Neural-network predictions for materials that may not exist (not simulated directly).

With ML-hybrid DFT (HSE06), we obtain for the point defect $\mathrm{H_{i}}$ in TiSiO$_{4}$ in F$\bar{4}$3m, no. 216 (remark: further charges may be stable) a transition level above valence band (0/-1) of 5.00 eV.
Calculations on Mo on Ta's site in Sr2TmTaO6 in Imm2 with ML-r2SCAN with HSE06 band edges (remark: further charges may be stable; 4f levels left out) yield a transition level above valence band (0/-1) of 4.03 eV.
With ML-hybrid DFT (HSE06), we obtain for the point defect $\mathrm{N_{O}}$ in CaSeO$_{4}$ in I4$_{1}$/a, no. 88 (remark: further charges may be stable) a transition level above valence band (0/-1) of 2.96 eV.
Calculations on the point defect $\mathrm{Sb_{Se}}$ in CuMg$_{2}$GaSe$_{4}$ in I$\bar{4}$2m, no. 121 with ML-hybrid DFT (HSE06) (remark: further charges may be stable) yield a transition level above valence band (0/-1) of 1.25 eV.
Calculations on the point defect $\mathrm{Ca_{Sc}}$ in CuScS$_{2}$ in P3m1, no. 156 with ML-hybrid DFT (HSE06) (remark: further charges may be stable) yield a transition level above valence band (0/-1) of 0.00 eV.
Calculations on Pm on Zn's site in ZnGeO3 in R-3 with ML-DD-RSH-CAM (remark: further charges may be stable; 4f levels left out) yield a transition level above valence band (0/-1) of 5.98 eV.
Calculations on the point defect $\mathrm{Zn_{In}}$ in AgZnInTe$_{3}$ in Cm, no. 8 with ML-r2SCAN+rVV10 with HSE06 band edges (remark: further charges may be stable) yield a transition level above valence band (0/-1) of 0.02 eV.
Calculations on the point defect $\mathrm{Zn_{Te}}$ in Mg$_{2}$ZnTe$_{3}$ in Cc, no. 9 with ML-hybrid DFT (HSE06) (remark: further charges may be stable) yield a transition level above valence band (0/-1) of 2.15 eV.
Calculations on the point defect $\mathrm{K_{Ba}}$ in Ba$_{5}$Sb$_{4}$O$_{15}$ in P$\bar{3}$m1, no. 164 with ML-hybrid DFT (HSE06) (remark: further charges may be stable) yield a transition level above valence band (0/-1) of 0.45 eV.
With ML-hybrid DFT (HSE06), we obtain for the point defect $\mathrm{N_{S}}$ in SrPd$_{2}$SnS$_{4}$ in P3$_{1}$21, no. 152 (remark: further charges may be stable) a transition level above valence band (0/-1) of 0.46 eV.
Calculations on the point defect $\mathrm{Va_{As}}$ in Be$_{10}$Si$_{6}$Ge$_{4}$As$_{15}$P$_{5}$ in C2, no. 5 with ML-DD-RSH-CAM (remark: further charges may be stable) yield a transition level above valence band (0/-1) of 1.13 eV.
Calculations on the point defect $\mathrm{C_{As}}$ in SrGa$_{2}$As$_{2}$ in P2/m, no. 10 with ML-r2SCAN with HSE06 band edges (remark: further charges may be stable) yield a transition level above valence band (0/-1) of 0.00 eV.
With ML-hybrid DFT (HSE06), we obtain for the point defect $\mathrm{N_{O}}$ in BaAl$_{4}$O$_{7}$ in Pnma, no. 62 (remark: further charges may be stable) a transition level above valence band (0/-1) of 2.40 eV.
Calculations on the point defect $\mathrm{Zn_{Be}}$ in BeCN$_{2}$ in I$\bar{4}$m2, no. 119 with ML-r2SCAN with HSE06 band edges (remark: further charges may be stable) yield a transition level above valence band (0/-1) of 4.21 eV.
With ML-r2SCAN+rVV10 with HSE06 band edges, we obtain for the point defect $\mathrm{P_{S}}$ in KCuS in Pnma, no. 62 (remark: further charges may be stable) a transition level above valence band (0/-1) of 1.71 eV.
Calculations on Al on Te's site in CuAlTe2 in I-42d with ML-r2SCAN+rVV10 with HSE06 band edges (remark: further charges may be stable) yield a transition level above valence band (0/-1) of 1.07 eV.